Values estimated by a neural network for materials that may not exist (not first-principles results):

Formula, Space group, Functional, Remark, Minimum lattice thermal conductivity [W/(m K)]
Sr2Ag3Ga2, C2/m, ML-r²SCAN, "probably metallic, and in good metals electrons carry most of the heat", 0.459
TlNi(SO4)2, C2/m, ML-r²SCAN+U, -, 0.84
calcium bismuth sulfide CaBi6S4, P-3m1, ML-r²SCAN+rVV10, "probably metallic, and in good metals electrons carry most of the heat", 0.334
B12H8MnN2Te3Sn, P-1, ML-r²SCAN+rVV10, -, 0.688
lithium magnesium germanate (Li2MgGeO4), P3_121, ML-r²SCAN, -, 1.66
rhodium ruthenium sulfide Rh2Ru3S3, R-3, ML-r²SCAN, "probably metallic, and in good metals electrons carry most of the heat", 1.18
TaON, Fdd2, ML-r²SCAN, -, 1.46
InSbTe2, R3m, ML-r²SCAN, "probably metallic, and in good metals electrons carry most of the heat", 0.303